ML-r2SCAN+rVV10 gives amorphous Sn30Al27Mg22Ga21 oxide (remark: a learned potential made the glass) a Young's modulus E of 133 GPa.